We used a machine-learned model to estimate what the named method would give for every value below; these are not calculations or measurements. Some random noise has been added.

Result for TiN(001) on quartz-type SiO2(0001) with 0.29 ML of Cl where the two meet (remark: not checked against measurements), ML-predicted r2SCAN level, relaxed film-substrate work of separation: about 0.0 J/m2.
The ML-predicted r2SCAN+rVV10 prediction for the work of separation after relaxation of the Ag(001)/Mo2C(111) (ζ-Fe2N structure) interface after the addition of 3.1 H atoms per square nanometre (remark: this method has passed no lab check, and failed one on pairs that react) is 2.2 J/m².
The ML-predicted r2SCAN prediction for the interfacial work of separation (both surfaces relaxed, impurity retained by the one that binds it more strongly) of the Ba(110)/VC(110) (rock salt structure) junction incorporating P impurities at 1.3e15 cm⁻² (remark: not checked against measurements) is about 0.6 J/m2.
For reference, the ML-predicted r2SCAN relaxed separation work (lower of the values for leaving the impurity on the film or on the substrate) for AgMg(110) bonded to MoB(112) (α-MoB structure) with N at a dose of 3.2e14 cm^-2 in between (remark: not checked against measurements) is 1.9 J/m2.
ML-predicted r2SCAN puts the relaxed separation work for the CoAl(110)/MoB2(01-12) (rhombohedral MoB2 structure) junction incorporating H at 2/3 monolayer coverage (remark: not checked against measurements) at 1.7 J/m2.
In ML-predicted r2SCAN, the film-substrate work of separation (including relaxation, with the impurity remaining on the surface where it is more stable) associated with a film of Mo(110) on NbB(010) (CrB structure) with 1.2e15 Cl atoms per square centimetre at the interface (remark: not checked against measurements) is about 1.7 J/m².
The predicted work of separation (relaxed, with the impurity staying on whichever surface gives the lower energy) for Ta-ended TaN(0001) (tungsten carbide structure) covered first with a sheet density of 8.3e14 C atoms per cm² and then with W(110) (remark: this method has passed no lab check, and failed one on pairs that react), using ML-predicted r2SCAN+rVV10, is 6.18 J/m2.
